ML-r2SCAN+rVV10 predicts that SnGaInO₅ (P2₁/c) has a volume of 12.7 Å³/atom.
ML-r2SCAN meta-GGA predicts that Al₃Cu₄AgLa₂ (P4̄m2) has an interband ε2 (2 eV) of 12.8.
ML-r2SCAN meta-GGA predicts that GaAuAg₂F₆ (C2/m) has an ionic permittivity of 3.95.
ML-r2SCAN+rVV10 gives MgZn2S3 (Imm2) an elastic constant (C44) of 39.9 GPa.